1L-ZrS2 supported on Td-MoTe2 | ML-r²SCAN+rVV10 with HSE06 band edges (remark: this method failed a lab check) | electron Schottky barrier 0.3 eV
1L-SnS supported on Bi(01-12) | ML-r²SCAN+rVV10 with HSE06 band edges (remark: this method failed a lab check) | electron Schottky barrier 1.0 eV